Surrogate-model predictions

{"compound": "hexagonal La2O3", "space_group": "P-3m1, #164", "system": "C–C defect pair (C_{O}–C_{La})", "method": "ML-estimated HSE", "remark": "shallow levels aren't counted", "(+1/-1) defect level above the top of the valence band [eV]": 3.3}
{"compound": "garnet Al5O12Y3", "system": "Vac_{O}-mediated C_{O} diffusion, charge state +2", "method": "ML-estimated r²SCAN", "migration barrier [eV]": 1.65}